Surrogate-model predictions

{"compound": "TmTl (111) on top of TbMg (100)", "method": "ML-predicted r2SCAN+rVV10", "work of separation (WoS) [J/m²]": 2.38}
{"compound": "BeS (100) on top of Ag2BaSnS4 (001)", "method": "ML-predicted r2SCAN+rVV10", "work of separation (WoS) [J/m²]": 1.13}
{"compound": "In (110) on top of Ni5Ge3 (110)", "method": "ML-predicted r2SCAN+rVV10", "work of separation (WoS) [J/m²]": 2.2}
{"compound": "Na (100) on top of Pm (0001)", "method": "ML-predicted r2SCAN+rVV10", "work of separation (WoS) [J/m²]": 0.82}
{"compound": "Pm-3m NbIr3(111) on Fm-3m Pd(100)", "method": "ML-predicted r2SCAN+rVV10", "work of separation (WoS) [J/m²]": 4.5}
{"compound": "Sb (0001)/WB (112)", "method": "ML-predicted r2SCAN+rVV10", "remark": "this method has passed no lab check, and failed one on pairs that react", "interfacial cleavage energy [J/m²]": 1.22}
{"compound": "K (110) on top of Os (0001)", "method": "ML-predicted r2SCAN+rVV10", "work of separation (WoS) [J/m²]": 1.35}
{"compound": "P4/nmm NdSF(001) on I41/amd HfSiO4(101)", "method": "ML-predicted r2SCAN+rVV10", "work of separation (WoS) [J/m²]": 0.95}
{"compound": "TiTe2 (0001) on top of BaAg5 (10-10)", "method": "ML-predicted r2SCAN+rVV10", "work of separation (WoS) [J/m²]": 1.16}
{"compound": "V (100) on top of ZnRh2O4 (100)", "method": "ML-predicted r2SCAN+rVV10", "remark": "this method failed a lab check: work of separation", "work of separation (WoS) [J/m²]": 4.52}
{"compound": "P63/mmc Ta2GaC(0001) on P63/mmc MnSb(10-10)", "method": "ML-predicted r2SCAN+rVV10", "work of separation (WoS) [J/m²]": 3.02}
{"compound": "R-3c LaAlO3(01-12) on P-31m BaSb2O6(10-12)", "method": "ML-predicted r2SCAN+rVV10", "work of separation (WoS) [J/m²]": 2.27}
{"compound": "Os (0001)/Mo-ended SrMoO3 (001)", "method": "ML-predicted r2SCAN+rVV10", "remark": "this method has passed no lab check, and failed one on pairs that react", "interfacial cleavage energy [J/m²]": 2.93}
{"compound": "Ag (100) on top of Ca3WO6 (001)", "method": "ML-predicted r2SCAN+rVV10", "remark": "this method failed a lab check: work of separation", "work of separation (WoS) [J/m²]": 0.93}
{"compound": "P63/mmc Ta2AlC(0001) on Pm-3m AuZn(110)", "method": "ML-predicted r2SCAN+rVV10", "work of separation (WoS) [J/m²]": 4.02}
{"compound": "SrMg (111) on top of Cu (100)", "method": "ML-predicted r2SCAN+rVV10", "work of separation (WoS) [J/m²]": 2.05}
{"compound": "Ag (111) on top of ZnCl2 (010)", "method": "ML-predicted r2SCAN+rVV10", "remark": "this method failed a lab check: work of separation", "work of separation (WoS) [J/m²]": 0.58}
{"compound": "P42/mnm NiF2(101) on R-3 La4Ti3O12(01-12)", "method": "ML-predicted r2SCAN+rVV10", "work of separation (WoS) [J/m²]": 1.46}
{"compound": "P42/mnm MnO2(101) on I-42d CuGaSe2(101)", "method": "ML-predicted r2SCAN+rVV10", "work of separation (WoS) [J/m²]": 0.85}
{"compound": "Ba2TiO4 (10-1) on top of Ta3N5 (001)", "method": "ML-predicted r2SCAN+rVV10", "work of separation (WoS) [J/m²]": 1.68}
{"compound": "Ta (110)/CoO-ended PtCoO2 (01−11)", "method": "ML-predicted r2SCAN+rVV10", "remark": "this method has passed no lab check, and failed one on pairs that react", "interfacial cleavage energy [J/m²]": 4.28}
{"compound": "Fddd RuGa2(001) on Fm-3m Li2Te(111)", "method": "ML-predicted r2SCAN+rVV10", "work of separation (WoS) [J/m²]": 0.9}
{"compound": "ScTe (10-10) on top of PtTe (0001)", "method": "ML-predicted r2SCAN+rVV10", "work of separation (WoS) [J/m²]": 0.34}
{"compound": "KMgF3 (100) on top of BaZrO3 (100)", "method": "ML-predicted r2SCAN+rVV10", "work of separation (WoS) [J/m²]": 0.83}
{"compound": "Cmcm MgTi2O5(110) on R-3c Ga2O3(01-12)", "method": "ML-predicted r2SCAN+rVV10", "work of separation (WoS) [J/m²]": 1.55}
{"compound": "Ru2Si (010) on top of BiSe2 (100)", "method": "ML-predicted r2SCAN+rVV10", "remark": "this method failed a lab check: work of separation", "work of separation (WoS) [J/m²]": 2.27}
{"compound": "P4/mmm CoPt(001) on Pm-3m Ni3Si(111)", "method": "ML-predicted r2SCAN+rVV10", "work of separation (WoS) [J/m²]": 4.37}
{"compound": "K2SnCl6 (110) on top of Bi2MgO6 (110)", "method": "ML-predicted r2SCAN+rVV10", "work of separation (WoS) [J/m²]": 0.4}
{"compound": "F-43m InAs(110) on Pnma GeS(100)", "method": "ML-predicted r2SCAN+rVV10", "work of separation (WoS) [J/m²]": 0.34}
{"compound": "Er (10-10) on top of ZrPtGe (001)", "method": "ML-predicted r2SCAN+rVV10", "work of separation (WoS) [J/m²]": 3.55}
{"compound": "La (111)/Re-ended ReB2 (0001)", "method": "ML-predicted r2SCAN+rVV10", "remark": "this method has passed no lab check, and failed one on pairs that react", "interfacial cleavage energy [J/m²]": 3.13}
{"compound": "BP (110) on top of BaZnF4 (110)", "method": "ML-predicted r2SCAN+rVV10", "work of separation (WoS) [J/m²]": 0.94}